Estimated by a model fitted to DFT

According to estimated HSE06, the nearest-neighbour pair of substitutional C on the Ge site and a vacancy on the Ge sublattice in alpha-quartz GeO2 (space group P3121) (remark: shallow levels aren't counted) has a -2/-4 level relative to the VBM of 4.62 eV.
According to estimated r2SCAN, Fe migration by the vacancy mechanism in SiC (space group F-43m) (3C, on Si's site, paired with a vacancy of Si, charge +1) has a rate-limiting migration barrier of 5.41 eV.
At the ML-estimated HSE06 level, the 1NN complex of an interstitial Cr atom with a single As atom replacing Hf in polar orthorhombic HfO2 (remark: shallow levels aren't counted) shows a +5/+4 ionization level above the VBM of 1.15 eV.
At the surrogate HSE06 level, N at a site normally held by O and the V_Zr defect on neighbouring sites in monoclinic ZrO2 shows a binding energy of the +3 complex of 5.71 eV.
According to ML-HSE06, N on Si's site next to interstitial Mn in silicon has a fixed-charge binding energy (q = +1) of 1.86 eV.
According to ML-HSE06, the 1NN complex of the Sc-on-Al substitution with a single Nb atom replacing Al in wurtzite AlN (remark: shallow levels aren't counted) has a location of ε(0/-1) above the valence band edge of 5.12 eV.
According to surrogate HSE06, Mg on Zr's site next to a vacancy of Zr in HfZrO4 (space group Pc) (an ordered alloy) has a charge-conserving binding energy for Mg_Zr(0) + v_Zr(0) → Mg_Zr–v_Zr(0) of 1.57 eV.
According to ML-predicted hybrid DFT (HSE06), a pair made of a gallium-for-nitrogen substitution and the vanadium interstitial in h-boron nitride (space group P63/mmc, No. 194) (remark: shallow levels aren't counted) has a transition level above valence band (0/-1) of 4.18 eV.
According to ML-HSE06, the Sc interstitial in the +3 charge state in TiO2 (space group P42/mnm) (rutile) has a diffusion barrier of 0.81 eV.
According to ML-predicted r2SCAN, Te migration by the interstitial mechanism in Al2O3 (space group R-3c) (corundum, charge -2) has a migration barrier of 1.98 eV.
According to ML-estimated HSE06, the 0 state of the interstitial Ge atom in WSe2 (space group P63/mmc) (bulk 2H) has a long-range migration barrier of 1.06 eV.
According to estimated HSE06, a complex of a B_Sr substitution and carbon in place of one oxygen atom in tetragonal SrTiO3 (remark: shallow levels aren't counted) has a transition level above valence band (-1/-3) of 3.35 eV.
At the ML-predicted HSE06 level, a defect pair of interstitial vanadium and Zn-site Ag in wurtzite zinc oxide (space group P6₃mc) shows a binding energy of the complex (Ag_Zn (q = -1) + vanadiumᵢ (q = +2) → (Ag_Zn-vanadiumᵢ) (q = +1), > 0 is attractive) of 1.58 eV.
At the ML-predicted HSE06 level, Mo on W's site next to Nb on W's site in bulk 2H-WS2 shows an association energy for Mo_W(0) + Nb_W(-1) → Mo_W–Nb_W(-1) of -0.17 eV.
According to surrogate HSE06, Pd on Ge's site next to interstitial F in germanium has a complex binding energy, Pd_Ge(+1) + F_i(-1) → Pd_Ge–F_i(0) of 0.65 eV.
At the estimated HSE06 level, substitutional Au on the Ge sublattice next to substitutional C on the Ge sublattice in zinc-blende SiGe (space group F-43m) (an ordered alloy) (remark: shallow levels aren't counted) shows a transition level above valence band (0/-1) of 0.36 eV.
At the ML-predicted HSE06 level, Li on Ga's site next to Y on Ga's site in β-Ga2O3 (space group C2/m) shows a stabilization energy of the pair in Li_Ga(0) + Y_Ga(0) → Li_Ga–Y_Ga(0) of 0.57 eV.
According to estimated HSE06, Cd on Ga's site next to Sb on Ga's site in wurtzite GaN has a binding energy for E_F pinned at the valence band's top of 0.44 eV.
According to ML-HSE06, the nearest-neighbour configuration of one Mo atom in place of a host In atom and interstitial C in bixbyite In2O3 has a charge-conserving binding energy for Mo_In(+1) + C_i(0) → Mo_In–C_i(+1) of 1.36 eV.
At the ML-estimated HSE06 level, interstitial K and the W_Cd substitutional defect side by side in sphalerite-type CdTe shows an energy lowering upon pairing, W_Cd(+2) + K_i(+1) → W_Cd–K_i(+3) of -0.53 eV.
According to ML-estimated HSE06, Re substituting C and migrating via a C vacancy [0] in diamond has a migration barrier of 8.23 eV.
At the ML-estimated HSE06 level, the nearest-neighbour configuration of a single Mn interstitial and Ta on the Ga sublattice in zinc-blende GaAs (remark: shallow levels aren't counted) shows a transition level above valence band (+3/+2) of 0.12 eV.
At the ML-estimated HSE06 level, a complex of Cd substituting for Si and an extra, interstitial Si atom in beta-Si3N4 (remark: shallow levels aren't counted) shows a transition level above valence band (-2/-4) of 5.52 eV.
At the surrogate HSE06 level, the 1NN complex of the Cr interstitial with an extra Cr atom between lattice sites in alpha-quartz SiO2 (remark: shallow levels aren't counted) shows a transition level for 0/-1 relative to the VBM of 7.31 eV.
According to estimated r2SCAN, migration of interstitial tellurium in InGaZnO4 (space group P2/m) (ordered crystalline, charge +2) has a migration barrier of 1.25 eV.
According to surrogate r2SCAN, N_int^+3 in LaAlO3 (rhombohedral) has a long-range migration barrier of 0.95 eV.
According to ML-estimated HSE06, mobile interstitial Pd [+1] in YF3 (orthorhombic) has a migration energy of 1.32 eV.
According to ML-HSE06, mobile interstitial Mn in charge state +2 in ZnTe (space group F-43m) (zinc-blende) has an activation energy for migration of 0.72 eV.
At the ML-HSE06 level, interstitial Na in charge state +1 in Y2O3 (bixbyite) shows a migration barrier of 1.38 eV.
According to estimated HSE06, Fe substituting for Ga paired with Ti on the In site in In0.5Ga0.5As, with In and Ga in alternate (001) planes (the real alloy is mostly random) has a binding energy for Fe_Ga(-1) + Ti_In(+1) → Fe_Ga–Ti_In(0) of 0.33 eV.
According to ML-estimated HSE06, Se on O's site next to Sr on Si's site in zircon-type HfSiO4 (remark: shallow levels aren't counted) has a -1/-2 level relative to the VBM of 3.23 eV.
According to ML-predicted HSE06, the N interstitial with a single Ca atom replacing Sn as its nearest neighbour in rutile SnO2 (remark: shallow levels aren't counted) has a transition level above valence band (+3/+1) of 0.15 eV.